Rough figures, taken from calculations and perturbed at random

Q: What does approximate hybrid DFT (HSE06) give for a C dopant on an O site next to a Ga dopant on an Al site in α-aluminium oxide (space group No. 167)?
A: The (3+/2+) charge transition level above the VBM is 2.64 eV.